formula	symmetry	functional	remark	result
MgAgSn6Pt	P4/mmm	ML-r²SCAN	-	cohesive energy per atom with spin-orbit coupling (SOC) 3.14 eV per atom
Nb5Co6Si7Ge3	C2221	ML-r²SCAN	probably metallic, and in good metals electrons carry most of the heat	minimum lattice thermal conductivity 1.53 W/m-K